Please note that all values here are machine-learned estimates of the indicated method's results, not actual calculations or measurements. Some random noise has been added.

For a system consisting of the Cd(0001)/Al-terminated AlB₂(0001) junction incorporating 5.5e14 atoms/cm² of boron (remark: this method has passed no lab check, and failed one on pairs that react), the ML-r²SCAN+rVV10 relaxed separation work (lower of the values for leaving the impurity on the film or on the substrate) is 0.5 J m⁻².
For a system consisting of Pt(111) on PtCoO₂(011̄2) with 1.2e15 carbon atoms per square centimetre trapped beneath the film (remark: not checked against measurements), the ML-r²SCAN relaxed work of separation is about 1.32 J m⁻².
The value we adopt for the ML-r²SCAN+rVV10 relaxed interfacial work of separation of Pd(001) on TiN(001) with sulfur at a dose of 7.0e14 cm^-2 where the two meet (remark: this method has passed no lab check, and failed one on pairs that react) is 1.56 J m⁻².
This section concerns an overlayer of Ag(001) on CaF₂(111) with 9.0e14 carbon atoms per square centimetre at the buried interface (remark: this method failed a lab check: a work of adhesion's change between two substrates), whose relaxed separation energy per unit area in ML-r²SCAN+rVV10 is 0.30 J m⁻².
Q: What is the ML-r²SCAN+rVV10 relaxed separation work for the Pd(001)/PtCoO₂(011̄2) boundary decorated with hydrogen impurities at 8.7e14 cm⁻² (remark: this method has passed no lab check, and failed one on pairs that react)? A: 1.68 J m⁻².
The ML-r²SCAN+rVV10 number for the work of separation after relaxation of Ru(0001) on Pd-terminated PdCoO₂(0001) with 4.2e14 chlorine atoms per square centimetre between them (remark: this method has passed no lab check, and failed one on pairs that react) is 1.8 J m⁻².
For the Ga(010)-on-WSi₂(101) interface carrying carbon at a coverage of 1.12 ML (remark: this method has passed no lab check, and failed one on pairs that react), we find the ML-r²SCAN+rVV10 relaxed work of separation (cost per unit area of detaching the film, with the impurity on the more favourable face) to be about 1.8 J m⁻².
We report the ML-r²SCAN+rVV10 interfacial work of separation (both surfaces relaxed, impurity retained by the one that binds it more strongly) for Ti-terminated Ti₂AlN(0001) coated with Tl(0001), with nitrogen at a dose of 6.0e14 cm^-2 at the boundary (remark: this method has passed no lab check, and failed one on pairs that react) as 1.25 J m⁻².
When the Pd(001)/tetragonal zirconia-structured ZrO₂(101) stack with 8.8 carbon atoms per square nanometre between the layers (remark: not checked against measurements) is treated with ML-r²SCAN, the relaxed interfacial work of separation is 0.4 J m⁻².
In the case of the Al(111)/TiSi-terminated Ti₅Si₃(0001) interface with silicon at 0.43 monolayer coverage (remark: this method has passed no lab check, and failed one on pairs that react), the relaxed separation energy per unit area from ML-r²SCAN+rVV10 is 1.92 J m⁻².
When the Cr(110)/C-terminated WC(0001) stack with 7.5e14 nitrogen atoms per square centimetre between the layers (remark: this method has passed no lab check, and failed one on pairs that react) is treated with ML-r²SCAN+rVV10, the work of separation after relaxation is 4.36 J m⁻².
For the Ta(110)/AlF₃(011̄2) interface after the addition of sulfur at a coverage of 0.83 ML (remark: not checked against measurements), the interfacial work of separation expected from ML-r²SCAN is 0.08 J m⁻².
If you need the work of adhesion (energy per area to part the interface into relaxed surfaces, leaving the impurity where the energy is lower) for Nb(110)/MgF₂(101) with 1.0e15 silicon atoms per square centimetre between film and substrate (remark: not checked against measurements), ML-r²SCAN gives 0.15 J m⁻².
In the ML-r²SCAN+rVV10 description of Pt(111)/polar orthorhombic hafnia-structured ZrO₂(210) with carbon at a dose of 1.7e14 cm^-2 between film and substrate (remark: this method failed a lab check: a work of adhesion's change between two substrates), the separation energy per unit area (after relaxation, impurity kept on the side that minimizes the energy) is 1.5 J m⁻².
The relaxed adhesion energy (work per area to split the interface, minimized over which surface keeps the impurity) obtained with ML-r²SCAN+rVV10 for a layer of Cu(111) on a substrate of B₂O₃(011̄1) with chlorine at 10.2 atoms per nm² sandwiched between them (remark: this method failed a lab check: a work of adhesion's change between two substrates) is about 0.4 J m⁻².
The ML-r²SCAN+rVV10 result for the work of separation after relaxation of Sn(100) bonded to CoSi₂(110) with hydrogen at 10.0 atoms per nm² in between (remark: this method has passed no lab check, and failed one on pairs that react) is 0.8 J m⁻².
The short answer is that the ML-r²SCAN relaxed work of separation for the Rh(001)/LaPO₄(010) interface with 3.5e14 sulfur atoms per square centimetre (remark: not checked against measurements) is 0.0 J m⁻².
